Properties predicted by machine learning for materials that may not exist

With ML-r2SCAN, we obtain for a dilute Cu solute in Al in Fm-3m a solution energy relative to the elemental solute of -0.09 eV.
With ML-r2SCAN, we obtain for Al-Ta-O-N glass (cation ratio Al:Ta = 52:48, N/(N+O) = 0.1) (remark: a learned potential made the glass) a formation energy per atom (ΔE_f) of -2.80 eV atom⁻¹.
With ML-r²SCAN+rVV10 with HSE06 band edges, we obtain for Fm-3m PbSe(100) on Pm-3m KZnF3(100) an E_v(film) - E_v(substrate) of 3.45 eV.
Calculations on the In₀.₀₆₂₅Al₀.₁₂₅Ga₀.₈₁₂₅As₀.₇₅P₀.₂₅–GaP₀.₇₅As₀.₂₅ heterointerface, coherently strained to (001)-oriented In₀.₄₃₇₅Ga₀.₅₆₂₅P with ML-HSE06 with spin–orbit coupling (remark: this method failed a lab check) yield an E_c(second layer) - E_c(first layer) of 0.00 eV.
With ML-HSE06 with spin–orbit coupling, we obtain for the In₀.₄₃₇₅Al₀.₄₃₇₅Ga₀.₁₂₅As–In₀.₄₃₇₅Al₀.₃₁₂₅Ga₀.₂₅As heterointerface, coherently strained to (001)-oriented In₀.₂₅Ga₀.₇₅As (remark: this method failed a lab check) an E_c(second layer) - E_c(first layer) of -0.12 eV.
With ML-r2SCAN, we obtain for the (11-20) surface of Sc4Pt3 in R-3m a surface formation energy of 1.34 J/m^2.
Calculations on a-Al₂O₃ with an AlIn overlayer with ML-r2SCAN (remark: a learned potential made the glass) yield a W_sep (unrelaxed) of 1.02 J/m^2.
With ML-r²SCAN+rVV10 with HSE06 band edges, we obtain for the AlInAs₂ (100) [zincblende (110)]/AgGaS₂ (101) interface an E_v(film) - E_v(substrate) of 0.79 eV.
With ML-r2SCAN, we obtain for RbScS₂ in No. 166 a κ_L (avg., isotopically pure, 300 K, r2SCAN-BTE) of 4.5 W/(m K).
With ML-r2SCAN, we obtain for HoTmTi7Ga14 in Fmmm a ħω_p (r²SCAN) of 2.77 eV.
With ML-r²SCAN+rVV10 with HSE06 band edges, we obtain for the Cu (111)/1L ZrS₃ contact (remark: this method failed a lab check) an electron Schottky barrier of 0.15 eV.
Calculations on Ag2OF in Cmme with ML-r2SCAN (remark: without LO-TO splitting) yield an ω_max(Γ) of 516 cm^-1.
Calculations on BiIn₃Te₄ in No. 139 with ML-r²SCAN+rVV10 yield a predicted energy gap of 0.00 eV.
Calculations on Si₀.₆₃Al₀.₁₉B₀.₁₈Ox glass with ML-r²SCAN with HSE06's shift (remark: a learned potential made the glass; this method failed a lab check) yield a predicted Tauc gap energy E_T of 7.23 eV.
Calculations on amorphous Hf30Al30La22C18 oxynitride with 50% N with ML-r²SCAN+rVV10 (remark: a learned potential made the glass) yield a formation energy per atom (E_form) of -2.39 eV atom⁻¹.
Calculations on Hf₀.₄₈Zr₀.₃Lu₀.₂₂Ox glass with ML-r2SCAN (remark: a learned potential made the glass) yield an ε(0) of 19.6.
Calculations on bilayer SiSb2Te4 with ML-r²SCAN+rVV10 (remark: this method failed a lab check) yield a work of adhesion (W_ad) of 0.329 J/m^2.
With ML-r²SCAN with HSE06's shift, we obtain for Nb₀.₄₂Bi₀.₃₆La₀.₂₂Ox glass (remark: a learned potential made the glass; this method failed a lab check) a predicted Tauc gap energy E_T of 3.84 eV.
With ML-HSE06 with spin–orbit coupling, we obtain for the MgS₀.₁₂₅Se₀.₀₆₂₅Te₀.₈₁₂₅–InSb heterointerface, coherently strained to (001)-oriented CdTe (remark: this method failed a lab check) an E_c(second layer) - E_c(first layer) of -1.13 eV.
With ML-r²SCAN+rVV10, we obtain for the NbSe₂/1L h-BN contact a W_ad (unrelaxed) of 0.27 J/m^2.
Calculations on Cd₅TeS₄(112̄0) in No. 160 with ML-r2SCAN yield a VBM depth below vacuum of 5.58 eV.
With ML-r2SCAN, we obtain for TiCoGa in No. 160 an incompressibility of 148 GPa.
With ML-r²SCAN+rVV10 with HSE06 band edges, we obtain for the cubic ZnS (110)/Ga₂AsP (001) [zincblende (100)] interface an E_v(film) - E_v(substrate) of -1.23 eV.
With ML-r2SCAN, we obtain for glassy Co–Bi–B (74 at.% Co, 3 at.% Bi and 23 at.% B) (remark: a learned potential made the glass; the modulus is about 15% above a fully relaxed glass's) a tensile modulus of 169 GPa.
With ML-HSE06 with spin–orbit coupling, we obtain for the Al₀.₇₅In₀.₂₅N–ZnO heterointerface, coherently strained to (101̄0)-oriented GaN (remark: this method failed a lab check) an E_v(first layer) - E_v(second layer) of -0.29 eV.
Calculations on LiPdCrF₆ in No. 163 with ML-r2SCAN yield a predicted energy gap of 1.71 eV.
With an ML model of a learned potential, we obtain for Mg–As–Se glass (14 at.% Mg, 11 at.% As and 75 at.% Se) a ρ_mass of 4.03 g/cc.
With ML-r²SCAN+rVV10 with HSE06 band edges, we obtain for the Sr₂B₂O₅ (101)/Ba₃P₂O₈ (0001) interface an E_v(film) - E_v(substrate) of 0.22 eV.
Calculations on the (001) surface of KCu2(TeO4)2(OH)2 in C2/m with ML-r2SCAN yield a surface formation energy of 0.31 J/m^2.
Calculations on H in the Al matrix (T = 850 K) with ML-r2SCAN yield a GB segregation free energy of -0.18 eV.
With ML-r²SCAN+rVV10, we obtain for bilayer Ni2SbTe2 (remark: this method failed a lab check) a work of adhesion (W_ad) of 0.423 J/m^2.
Calculations on LaAl0.75Y0.25O3/BiAl0.25Sc0.75O3 on KTa0.5Sb0.5O3(001) with an ML model of a dielectric-dependent hybrid with spin–orbit coupling (remark: this method failed a lab check) yield an E_c(second layer) - E_c(first layer) of -1.87 eV.